Predictions of a model fitted to DFT

| formula | space group | system | functional | remark | result |
|---|---|---|---|---|---|
| BaGa2O8Si2 | C2/c | Cl substitutional on O | ML-r2SCAN with HSE06 band edges | further charges may be stable | transition level above valence band (+1/0) 4.38 eV |
| Ge2InMn | I-42d | neutral vacancy on the In sublattice, In-rich limit | ML-r²SCAN | - | formation energy 0.91 eV |
| rhombohedral GeTe(11-20)/cubic TaRuSb(110) interface | - | - | ML-r2SCAN+rVV10 with HSE06 band edges | - | valence offset (film less substrate) 0.38 eV |
| AlGaO2Se2Zn | C2 | - | ML-HSE06 | - | estimated band gap 2.68 eV |
| amorphous As42Sb12Se46 | - | - | ML-HSE06 | a learned potential made the glass | estimated gap without tail states 1.94 eV |
| MgRh in contact with Ge(110) | - | - | ML-r²SCAN | - | interface energy -0.17 J/m² |
| Zr3Cr/a-HfO2 | - | - | ML-r²SCAN | a learned potential made the glass; this method failed a lab check | effective work function 3.51 eV |
| CdDyKTe3 | Cmcm | - | ML-r2SCAN+rVV10, quasi-harmonic to first order | - | mean linear thermal expansion at 300 K by r2SCAN 20.6 10⁻⁶/K |